crystal	symmetry	theory	interband ε2 (1.25 eV)
Ba₄CaB₃C₆	Im3̄m	ML-r²SCAN	3.83
intermetallic MnGa₂	Fm3̄m	ML-r²SCAN	17.2
intermetallic RuRh₂Pd₂	P3̄m1	ML-r²SCAN	57.4
Sc6Rh7Al16	Fm-3m	ML-r²SCAN	24.7
Y₅Ta₃Ni₆Pt₉Au₂	Cmmm	ML-r²SCAN	33.4
intermetallic VTiCo	P4/nmm	ML-r²SCAN	30.0
tantalum iridium telluride (Ta₂IrTe₆)	C2/m	ML-r²SCAN+rVV10	12.6
YTa₂Nb₁₀Al₅Co₆	P4̄m2	ML-r²SCAN	39.8